Estimated by a model fitted to DFT

Q: What does ML-predicted r²SCAN+rVV10 give for cubic ScRh3(110) covered by cubic Mo(110)?
A: The interfacial work of separation is 4.94 J/m2.

Task: estimate the ML-predicted r²SCAN+rVV10 result for cubic Rb2O(111) covered by hexagonal Hf3Al3C5(0001) (remark: this method failed a lab check: work of separation).
Answer: interfacial work of separation 0.54 J/m2

Q: What does ML-predicted r²SCAN+rVV10 give for orthorhombic Sr2SnS4(100) covered by cubic RuAl(110) (remark: this method failed a lab check: work of separation)?
A: The interfacial work of separation is 1.02 J/m2.

Task: estimate the ML-predicted r²SCAN+rVV10 result for rhombohedral RbSmS2(10-14) covered by orthorhombic CuTe(001) (remark: this method failed a lab check: work of separation).
Answer: interfacial work of separation 0.29 J/m2

Q: What does ML-predicted r²SCAN+rVV10 give for monoclinic As2Te3(100) covered by orthorhombic WP2(021) (remark: this method failed a lab check: work of separation)?
A: The interfacial work of separation is 0.35 J/m2.

Task: estimate the ML-predicted r²SCAN+rVV10 result for tetragonal K2PdCl4(100) covered by orthorhombic Pd7Se4(010) (remark: this method failed a lab check: work of separation).
Answer: interfacial work of separation 0.56 J/m2

Q: What does ML-predicted r²SCAN+rVV10 give for the Ni(001)/OsO2(101) interface (remark: this method has passed no lab check, and failed one on pairs that react)?
A: The interfacial work of separation is 3.11 J/m2.

Q: What does ML-predicted r²SCAN+rVV10 give for hexagonal CaAgAs(0001) covered by hexagonal Co(10-10) (remark: this method failed a lab check: work of separation)?
A: The interfacial work of separation is 1.34 J/m2.

Q: What does ML-predicted r²SCAN+rVV10 give for trigonal SrZn2P2(0001) covered by cubic YN(100)?
A: The interfacial work of separation is 1.43 J/m2.

Task: estimate the ML-predicted r²SCAN+rVV10 result for Pm-3n Mo3Ga(110) on Fm-3m Al(100).
Answer: interfacial work of separation 4.61 J/m2

Task: estimate the ML-predicted r²SCAN+rVV10 result for cubic Nb3Ge(100) covered by cubic Li(110).
Answer: interfacial work of separation 2.07 J/m2

Task: estimate the ML-predicted r²SCAN+rVV10 result for cubic RuAl(111) covered by cubic Pb(111).
Answer: interfacial work of separation 2.91 J/m2

Task: estimate the ML-predicted r²SCAN+rVV10 result for the CuZn(110)/tungsten carbide-structured TaN(10−10) interface (remark: this method has passed no lab check, and failed one on pairs that react).
Answer: interfacial work of separation 1.79 J/m2

Q: What does ML-predicted r²SCAN+rVV10 give for hexagonal Dy(10-10) covered by orthorhombic YGe(001)?
A: The interfacial work of separation is 1.98 J/m2.

Task: estimate the ML-predicted r²SCAN+rVV10 result for cubic AlP(100) covered by cubic FeCo(110) (remark: this method failed a lab check: work of separation).
Answer: interfacial work of separation 2.52 J/m2

Task: estimate the ML-predicted r²SCAN+rVV10 result for hexagonal Lu(0001) covered by cubic Ag(100).
Answer: interfacial work of separation 2.94 J/m2

Task: estimate the ML-predicted r²SCAN+rVV10 result for hexagonal CdSe(11-20) covered by cubic TmAu(110) (remark: this method failed a lab check: work of separation).
Answer: interfacial work of separation 1.43 J/m2

Task: estimate the ML-predicted r²SCAN+rVV10 result for cubic LuNiSb(100) covered by trigonal MgCl2(0001).
Answer: interfacial work of separation 0.41 J/m2

Task: estimate the ML-predicted r²SCAN+rVV10 result for hexagonal SrAg5(0001) covered by hexagonal Zn(0001).
Answer: interfacial work of separation 1.66 J/m2

Q: What does ML-predicted r²SCAN+rVV10 give for cubic C(110) covered by hexagonal YB2(10-10) (remark: this method failed a lab check: work of separation)?
A: The interfacial work of separation is 5.29 J/m2.

Q: What does ML-predicted r²SCAN+rVV10 give for the Fe(110)/CaTiO3(100) interface (remark: this method failed a lab check: a work of adhesion's change between two substrates)?
A: The interfacial work of separation is 1.61 J/m2.

Task: estimate the ML-predicted r²SCAN+rVV10 result for cubic MgCu2(111) covered by cubic Co(110).
Answer: interfacial work of separation 3.16 J/m2

Q: What does ML-predicted r²SCAN+rVV10 give for Pm-3m RbGeI3(110) on Fm-3m AgBr(100)?
A: The interfacial work of separation is 0.26 J/m2.

Task: estimate the ML-predicted r²SCAN+rVV10 result for I4/mmm TiAl3(001) on Cmcm ZrTe5(010).
Answer: interfacial work of separation 1.22 J/m2